Predictions of a model fitted to DFT for known or invented materials

Calculations on CsNaS4U in No. 63 with ML-r²SCAN+rVV10 yield a predicted spin-orbit-corrected direct band-gap energy of 0.4 eV.